crystal  space group  theory  result
rhombohedral MgGa2SiO6  No. 146  ML-DFT-r2SCAN  polaronic hole mass 11.7 mₑ
orthorhombic ZrNiAl2  No. 59  ML-DFT-r2SCAN  spectral reflectance R(λ) at 633 nm 53.6 %